These calculated values have been blurred a little, so none is exact.

With approximate dielectric-dependent hybrid + SOC, the hole barrier from β-AlGaO3 into β-Al1.5Ga0.5O3 for the β-AlGaO3–β-(AlxGa1−x)2O3 (x = 0.75) heterointerface (substrate: β-AlGaO3(−201)) (remark: this method failed a lab check: barrier for holes) is 0.22 eV.
What does approximate HSE06 hybrid DFT give for the pairing energy (neutral defects, > 0 is attractive) of an O–Te defect pair (O_As–Te_As) in cubic aluminum arsenide (remark: the host may rearrange around O_As–Te_As(0))? about 1.80 eV.
Method: approximate HSE06 hybrid DFT; property: ΔE for impurity transfer (bulk Si → bulk Si0.75Ge0.25); structure: interstitial Na at the Si0.75Ge0.25/Si(110) interface (1.19×10¹⁴ per cm²) (remark: the alloy is an ordered stand-in); value: about -0.10 eV.
For a substitutional In impurity (Ge or Si site) at the Si0.5Ge0.5-on-Si(111) interface (1.95×10¹⁴ per cm²) (remark: the alloy is an ordered stand-in), we find the approximate r2SCAN meta-GGA site energy when replacing silicon in the interior of Si0.5Ge0.5, with the main interface site taken as zero to be -0.04 eV.
Property: pairing energy (neutral defects, > 0 is attractive); system: F on O's site next to O on N's site in Si2N2O (Cmc21) (remark: the host may rearrange around F_O(0)); approximate HSE06 hybrid DFT value: 3.8 eV.
Going by approximate r2SCAN meta-GGA, the solute-vacancy binding energy (positive = attractive) for diffusion of Pt-site Cu via Pt vacancies in cubic platinum (Fm-3m, cubic, fcc) should be about -0.01 eV.
